Task: estimate the ML-r2SCAN+rVV10 with HSE06 band edges result for Re(0001) on MoO3(100) (molybdite structure).
Answer: electron barrier 0.4 eV